Source of all values: a machine-learned model estimating the named method's output, not calculations or measurements. Some random noise has been added.

In the ML-predicted HSE06 description of the As-on-Zn substitution in the first coordination shell of substitutional Na on the Zn site in wurtzite ZnO (remark: all defects neutral), the binding energy is 2.80 eV.
The ML-predicted HSE06 binding energy (cost of moving the two defects far apart, all species neutral) for the first-neighbour pair formed by the Re_Hf substitutional defect and the Ta interstitial in Hf0.5Zr0.5O2 in hafnia's polar orthorhombic form, with Hf and Zr in alternate (001) planes is 6.2 eV.
For a pair of adjacent defects in cubic BN comprising one Ru atom in an interstitial position and Li on the B sublattice, we find the ML-predicted HSE06 pair dissociation energy (energy needed to split the neutral pair into isolated neutral defects) to be about 7.0 eV.
Here the pair stabilization energy (energy saved by combining two neutral defects into a neutral complex) for substitutional Al on the Ga site and one N atom in an interstitial position side by side in Ga2O3 (C2/m) is given by ML-predicted HSE06 as 0.9 eV.
Evaluating the binding energy (drop in energy from two distant neutral defects to one neutral pair) for a single Al vacancy in α-Al2O3 after capturing Mn at an interstitial site with ML-predicted HSE06 gives 10.8 eV.
For the Cl adatom and Ba on the W sublattice on neighbouring sites in monolayer WS2, ML-predicted HSE06 gives the pair stabilization energy (energy saved by combining two neutral defects into a neutral complex) as about 4.3 eV.
For reference, the ML-predicted HSE06 pair stabilization energy (energy saved by combining two neutral defects into a neutral complex) for one Au atom in an interstitial position paired with the Cl-on-N substitution at nearest-neighbour distance in BN (F-43m) is 2.8 eV.
The pair binding energy that ML-predicted HSE06 assigns to the 1NN complex of an extra Ti atom between lattice sites with the Ti interstitial in polar orthorhombic HfO2 (remark: all defects neutral) is 0.4 eV.
In the case of Te on the O sublattice paired with the O monovacancy at nearest-neighbour distance in BeO (remark: all defects neutral), the pair binding energy from ML-predicted HSE06 is about 1.2 eV.
ML-predicted HSE06 puts the complex binding energy (sum of the two neutral formation energies minus that of the neutral pair) for the Ag_Zr substitutional defect and Mo at an interstitial site side by side in zircon, ZrSiO4 at 8.42 eV.
Checked the ML-predicted HSE06 complex binding energy (sum of the two neutral formation energies minus that of the neutral pair) for the Mn-on-W substitution and Co at an interstitial site on neighbouring sites in bulk 2H-WSe2 and got 1.45 eV.
Property: neutral-pair binding energy (positive when the pair is more stable than its separate neutral parts); system: interstitial Sc adjacent to a vacancy left by a missing B atom in bulk hexagonal BN; ML-predicted HSE06 value: 9.8 eV.
System: a complex of Se substituting for S and one Cd atom in place of a host Zn atom at nearest-neighbour separation in ZnS (F-43m) (remark: all defects neutral); functional: ML-predicted HSE06; defect-pair binding energy: about 0.4 eV.
